Estimated by a model fitted to DFT

Formula	Space group	Case	Method	Result
HfO2	Pca21	first-neighbour pair formed by substitutional Be on the Hf site and Sr on the Hf sublattice	ML-HSE06	binding energy (positive if they attract) (between neutral defects) 2.13 eV
4H-SiC	-	substitutional Y on the Si sublattice beside Cl at a C site	estimated HSE06	binding energy (positive if they attract) (Cl_C(-1) + Y_Si(-1) → Cl_C–Y_Si(-2)) 0.84 eV